Estimates, from a fitted model

Columns: ML-estimated formation enthalpy per atom [eV per atom]; ML-estimated highest optical phonon frequency [cm⁻¹]; ML-estimated total thermal conductivity [W m⁻¹ K⁻¹]; ML-estimated polycrystalline bulk modulus [GPa]
V2Sn -0.16 287 8.1 141
Ge3Lu3N7 -1.06 847 9.1 166
Rb2TiI6 -1.26 225 0.451 11.9
Lu3Si2S8Br -1.62 586 1.29 51
WNi2 -0.06 261 43.1 254
PrOF -4.16 439 4.90 122
Be13Pd -0.13 791 67 128
GaS3 -0.60 484 3.12 23.3
WCo2Ge -0.16 228 14.5 239
AgIO2F2 -0.85 712 0.429 27.4
DyV3 0.03 270 6.4 97
Ba2FeS3 -1.80 347 1.01 46.0
La3In22 -0.31 153 25.6 50
TeS2 (P-3m1) 0.01 372 1.95 18.2
Cr2Se3O12 -1.20 969 5.1 53
S8Pb3 (R-3m) -0.30 467 1.18 27.6
SbSeCl -0.56 261 1.10 25.5
B6Pd2 -0.08 1061 36.4 206
MnSnSe3 -0.59 243 1.60 36.6
Ca3O4 -2.89 622 6.3 108
Li3CsO2 (P4_2/mnm) -1.79 571 2.23 38.9
Mn1.13Sb0.95Sn0.05 -0.20 213 5.3 41.4
Ca3W2S7 -1.47 433 1.87 61
RbCuS2 -0.71 410 1.21 21.6